Q: What does ML-HSE06 with spin–orbit coupling give for GaAs/In0.5625Ga0.4375As0.625Sb0.375, strained to InAs (110) (remark: this method failed a lab check)?
A: The hole barrier from GaAs into In0.5625Ga0.4375As0.625Sb0.375 is -0.04 eV.

Q: What does ML-HSE give for Ho2O12W3 (space group P2_13)?
A: The static dielectric constant is 6.21.

Task: estimate the ML-r2SCAN+rVV10 with HSE06 band edges result for Al(100) deposited on Ca2Sn(001) (remark: this method failed a lab check).
Answer: electron Schottky barrier 0.43 eV

Q: What does ML-r2SCAN and r2SCAN+rVV10 give for AlCl5 (space group I4/m)?
A: The static dielectric constant is 4.76.

Task: estimate the ML-r²SCAN result for InP4SrZr2 (space group Cmcm).
Answer: predicted bandgap 0.00 eV

Q: What does ML-r2SCAN+rVV10 give for a Pd(111) coating on TaC(001) (remark: this method failed a lab check)?
A: The work of separation is 3.34 J m-2.

Task: estimate the ML-r2SCAN+rVV10 result for La2B2O4(OH)4·6H2O (space group P-1).
Answer: CBM effective mass 0.74 m_e

Task: estimate the ML-HSE result for AgScTe2 (space group P-42_1m).
Answer: predicted bandgap 1.01 eV

Task: estimate the ML-r2SCAN+rVV10 result for the (11-20) surface of K3Y4Te8 (space group R-3m).
Answer: work function 4.44 eV

Q: What does ML-r²SCAN give for amorphous As46Ge17S18Se19 (remark: a learned potential made the glass)?
A: The dielectric constant κ (static) is 11.7.

Q: What does ML-r²SCAN give for a neutral vacancy on the Ge sublattice (V_Ge) in Co5Ge3 (space group Cmc2_1) (μ_Ge at the Ge-rich limit)?
A: The energy of formation is 1.08 eV.

Q: What does ML-r2SCAN+rVV10 give for BaIn6Mg3S7Se6 (space group P3_121) (remark: without LO-TO splitting)?
A: The ω_max(Γ) is 382 cm-1.

Task: estimate the ML-r²SCAN result for a (1 3 0)-oriented Sb3Sc3Zr2 surface (space group I4/m).
Answer: surface energy per unit area 1.10 J m-2

Task: estimate the ML-r²SCAN result for (ZnO)0.802(P2O5)0.099(GeO2)0.099 glass (remark: a learned potential made the glass).
Answer: dielectric constant κ (static) 10.3

Q: What does ML-r2SCAN+rVV10 give for C2NiS2 (space group C2/m)?
A: The enthalpy of formation is -0.02 eV atom⁻¹.

Q: What does ML-HSE06 with spin-orbit coupling where it matters, over all directions give for Ag2InRuSe4 (space group I-4)?
A: The CBM effective mass is 0.97 m_e.

Q: What does ML-r²SCAN give for Al2MgPt2Rh2Y (space group Immm)?
A: The predicted bandgap is 0.00 eV.

Task: estimate the ML-r2SCAN+rVV10 result for single-layer BiOCl/NbS2.
Answer: work of adhesion W_adh for rigid separation 0.22 J m-2

Task: estimate the ML-r2SCAN+rVV10 result for P-3m1 Sc2C(0001) on P63/mmc WB2(0001) (remark: this method failed a lab check).
Answer: work of separation 4.34 J m-2

Q: What does ML-HSE give for a (20-21)-oriented As8O18Th surface (space group P6/mmm) (from the bulk band edges)?
A: The IP is 7.56 eV.

Q: What does ML-r²SCAN give for Ga6NaO17RhSi3 (space group C2/c)?
A: The predicted bandgap is 2.37 eV.

Task: estimate the ML-r2SCAN+D3 result for Ge21Si21Sb9S49 glass (at.%) (remark: a learned potential made the glass).
Answer: predicted band gap Eg excluding band-tail states 1.80 eV

Task: estimate the ML-r²SCAN result for Hf2KO12P3 (space group R-3c) (remark: without LO-TO splitting).
Answer: ω_max(Γ) 1232 cm-1

Task: estimate the ML-r²SCAN result for O6ScSr2V (space group C2/m).
Answer: static dielectric constant 80